Neural-network predictions for materials that may not exist

ZnTe(110)/BaS3(101) heterostructure by ML-r2SCAN+rVV10 with HSE06 band edges -> barrier height for holes going from ZnTe to BaS3 0.70 eV
NaAlOS (Imm2), S migration by the vacancy mechanism, charge: 3, path: the easiest by ML-HSE06 on a learned potential's paths -> migration barrier 1.11 eV
MgO0.532N0.312 glass by an ML model of a learned potential -> specific mass 2.94 g/cm³
GeS4W (Pna2_1) by ML-r2SCANh -> ε_inf 7.08
MgF2(100)/ZnTe(110) by ML-r2SCAN+rVV10 (remark: this method failed a lab check) -> interfacial work of separation 0.22 J m-2
Sr2In2O5(100)/FeSe2(101) heterostructure by ML-r2SCAN+rVV10 with HSE06 band edges -> barrier height for holes going from Sr2In2O5 to FeSe2 -0.34 eV
CsP2S7Sc (C2) by ML-r2SCAN+rVV10 -> shear modulus 11.3 GPa
Nb5Cu (P4/mmm), (113) surface by ML-r2SCAN -> surface energy 2.38 J m-2
BaZnOS(110)/Si(111) heterostructure by ML-r2SCAN+rVV10 with HSE06 band edges -> barrier height for holes going from BaZnOS to Si -1.15 eV
Ge2STe (P2_1/m), at a temperature of 300 K by ML-r2SCAN+rVV10 -> monoisotopic lattice thermal conductivity 1.75 W/m·K
Ac3Br2F15I4Pb6 (P6_3/mmc) by ML-HSE06 -> predicted bandgap 3.55 eV
HfTiN (Pnma), (210) surface by an ML model of the study of adsorption in HSE06 (starting from r2SCAN's structures) -> ΔE_Cl* (HSE06) -2.92 eV